These calculated values have been blurred a little, so none is exact

When C on Ge's site next to a vacancy of Ge in diamond-cubic Ge in Fd-3m is calculated with approximate HSE06 hybrid DFT, the binding energy of the complex for neutral pair from neutral constituents (positive = bound) is 1.04 eV. We ran approximate HSE06 hybrid DFT on a potassium-on-tin substitution paired with a gallium-on-tin substitution in alpha-tin(II) oxide and found that its binding energy of the complex for neutral pair from neutral constituents (positive = bound) is 1.21 eV. When Sn on In's site next to Te on As's site in CuAu-I ordered InGaAs2 in P-4m2 (an ordered alloy) is calculated with approximate HSE06 hybrid DFT, the binding energy of the complex for neutral pair from neutral constituents (positive = bound) is -0.03 eV. We ran approximate HSE06 hybrid DFT on a carbon-on-oxygen substitution paired with a carbon-on-oxygen substitution in monoclinic hafnium(IV) oxide in P2₁/c (remark: a level of C_O–C_O may be missing) and found that its binding energy of the complex for C_O (q = -2) + C_O (q = +1) → (C_O–C_O) (q = -1) (positive = bound) is 4.18 eV. We ran approximate HSE06 hybrid DFT on a nitrogen-on-boron antisite paired with a magnesium-on-boron substitution in h-boron nitride in P6₃/mmc and found that its binding energy of the complex for Mg_B (q = -1) + N_B (q = 0) → (Mg_B–N_B) (q = -1) (positive = bound) is 1.04 eV. When Mg on C's site next to O on C's site in C in Fd-3m is calculated with approximate HSE06 hybrid DFT, the binding energy of the complex for Mg_C (q = 0) + O_C (q = 0) → (Mg_C–O_C) (q = 0) (positive = bound) is 5.63 eV. We ran approximate HSE06 hybrid DFT on Si on As's site next to Te on As's site in zinc-blende GaAs in F-43m and found that its binding energy of the complex for Si_As (q = -1) + Te_As (q = +1) → (Si_As–Te_As) (q = 0) (positive = bound) is 0.29 eV. When a vacancy of Mo next to a vacancy of Mo in 2H-MoS2 in P63/mmc is calculated with approximate HSE06 hybrid DFT (remark: v_Mo–v_Mo(-3) may not be converged; v_Mo–v_Mo can rearrange into a lower defect), the binding energy of the complex for V_Mo (q = -2) + V_Mo (q = -1) → (V_Mo–V_Mo) (q = -3) (positive = bound) is 1.65 eV.